Task: estimate the ML model of the study of adsorption in HSE06+D4 (starting from r2SCAN's structures) result for the (100) facet of Y₂Zn₂₁SiGe₇ (Pm3̄m, No. 221).
Answer: adsorption energy of S by HSE06+D4 -1.62 eV

Task: estimate the ML-DFT-r2SCAN result for a neutral zirconium-site vacancy in ZrGe₇ (Cmcm, No. 63) (Zr-rich conditions).
Answer: formation energy 3.50 eV

Q: What does ML-DFT-HSE06 give for TlInFeAsS₆ (P1, No. 1)?
A: The electronic permittivity is 6.23.

Q: What does ML-r2SCAN+rVV10 give for Ca₃AlAs₃ (P1, No. 1)?
A: The hole mass is 0.75 m_e.

Task: estimate the ML-r2SCAN with HSE06's shift result for amorphous Zr₀.₆Al₀.₄O₀.₇₂N₀.₇₂ (remark: a learned potential made the glass; this method failed a lab check).
Answer: estimated Tauc gap 3.30 eV

Q: What does ML-DFT-r2SCAN give for amorphous Ge₄₅Sb₁₅Te₂₀O₂₀ (remark: a learned potential made the glass)?
A: The static dielectric constant is 27.2.

Task: estimate the ML-DFT-r2SCAN result for the (101̄0) facet of Sc₉Tc₄As (P6₃/mmc, No. 194).
Answer: surface energy 1.32 J/m2

Task: estimate the ML model of a dielectric-dependent hybrid + SOC result for a SrZrₓSn₁₋ₓO₃ (x = 0.25)/KTaₓNb₁₋ₓO₃ (x = 0.75) heterostructure on a (001) Ba₀.₅Ca₀.₅HfO₃ substrate (remark: this method failed a lab check).
Answer: hole barrier from the first layer into the second -0.62 eV